Machine-learning estimates, not calculations

At the ML-r2SCAN+rVV10 level, a Cu3Au(111)/LaOCl(001) stack (remark: this method failed a lab check: a work of adhesion's change between two substrates) shows a work of separation of 0.48 J/m².
According to ML-r2SCAN+rVV10, cubic V3Sn(111)/monoclinic TaSe3(10-1) has a work of separation of 2.34 J/m².